Properties predicted by machine learning for materials that may not exist (not calculations):

Formula  Symmetry  Method  Cohesive energy with spin-orbit coupling [eV/atom]
Sc₂AgAu₂Ga₃  P4̄m2, No. 115  ML-r²SCAN  3.85
Ti₂P₅  Pnma, No. 62  ML-r²SCAN  4.53
Na₂KSbCl₆  R3, No. 146  ML-r2SCAN+rVV10  3.13
Y₂NiSe  R3̄m, No. 166  ML-r²SCAN  4.96
Hf2Mn18In18Au  F-43m  ML-r²SCAN  3.01
BaSn₂P₂  I4₁32, No. 214  ML-r2SCAN+rVV10  3.75
Ta2InTeRuSe6  Amm2  ML-r2SCAN+rVV10  4.56
Tl5Nb2O4Cl9  Immm  ML-r2SCAN+rVV10  3.92
Zr₂IrAl₃  P6₃/mmc, No. 194  ML-r²SCAN  5.55
Y₂SnSe₄  Cmcm, No. 63  ML-r²SCAN  4.65
LiMgBr₃  R3̄, No. 148  ML-r2SCAN+rVV10  3.20
Ca₄Mg₃Au  P4/mmm, No. 123  ML-r²SCAN  2.38
La₁₈MnVGa₇Ni₃  Fmm2, No. 42  ML-r²SCAN  4.01
NaPtTeSb  C2, No. 5  ML-r2SCAN+rVV10  3.39
CeHg  Pm3̄m, No. 221  ML-r²SCAN  2.63
TaHfRuRh  Pmmm, No. 47  ML-r²SCAN  6.87